Estimated by a model fitted to DFT

surrogate HSE predicts that the rhenium–chromium complex (Re_Al–Cr_i) in aluminum nitride (remark: shallow levels aren't counted) has a transition level ε(2+/+) measured from the VBM of 2.56 eV.
surrogate HSE predicts that S on O's site next to interstitial Cu in HfZrO4 (space group Pc) (an ordered alloy) has a pair binding energy (isolated defects minus complex) for n-type limit, E_F = E_c of 0.7 eV.
ML-predicted r²SCAN predicts that Mo migration by the interstitial mechanism in C (space group Fd-3m) (diamond-cubic, charge +1) has a migration barrier of 2.74 eV.
ML-predicted HSE gives In on Al's site next to N on O's site in θ-Al2O3 (space group C2/m) (remark: shallow levels aren't counted) a transition level ε(2+/+) measured from the VBM of 0.45 eV.
ML-HSE gives Na migration by the interstitial mechanism in ZrO2 (space group P21/c) (monoclinic, charge +1) a migration barrier of 2.28 eV.
ML-estimated HSE gives the carbon–titanium complex (C_Sn–Ti_Sn) in cassiterite (tin dioxide) a pair binding energy (isolated defects minus complex) for E_F = E_v + E_g/2 of 0.35 eV.
surrogate HSE predicts that the copper–niobium complex (Cu_Zr–Nb_Zr) in zircon-type ZrSiO4 has a pair binding energy (isolated defects minus complex) for neutral pair from neutral constituents of 3.48 eV.
ML-HSE predicts that the hafnium–vacancy complex (Hf_Ga–V_N) in gallium nitride has a pair binding energy (isolated defects minus complex) for neutral pair from neutral constituents of 1.17 eV.
ML-estimated HSE gives interstitial antimony (Sb_i) diffusion in bulk 2H-tungsten diselenide (space group P6_3/mmc, no. 194) (q = +1) a migration barrier of 1.03 eV.
ML-predicted HSE predicts that the silver–gallium complex (Ag_Hf–Ga_Si) in hafnium silicate (space group I4_1/amd, no. 141) has a pair binding energy (isolated defects minus complex) for (Ag_Hf–Ga_Si)[3−] formed from Ag_Hf[2−] + Ga_Si[−] of -0.42 eV.
estimated r²SCAN predicts that Ta migration by the interstitial mechanism in ZnSe (space group F-43m) (zinc-blende, charge +2) has a migration barrier of 1.37 eV.
estimated HSE predicts that the carbon–indium complex (C_Hf–In_Hf) in monoclinic hafnium oxide (remark: shallow levels aren't counted) has a transition level ε(+/0) measured from the VBM of 0.78 eV.
ML-predicted HSE gives interstitial H next to interstitial K in wurtzite BeO (space group P63mc) (remark: shallow levels aren't counted) a transition level ε(0/2−) measured from the VBM of 9.28 eV.
surrogate r²SCAN predicts that Pd migration by the interstitial mechanism in YF3 (space group Pnma) (orthorhombic, charge +2) has a migration barrier of 1.91 eV.
ML-estimated HSE predicts that Sc on C's site next to interstitial Cr in 3C-SiC (space group F-43m) has a pair binding energy (isolated defects minus complex) for (Sc_C–Cr_i)[3+] formed from Sc_C[+] + Cr_i[2+] of 0.97 eV.
ML-estimated HSE gives the silicon–fluorine complex (Si_Zn–F_i) in zinc oxide a pair binding energy (isolated defects minus complex) for (Si_Zn–F_i)[+] formed from Si_Zn[2+] + F_i[−] of 1.07 eV.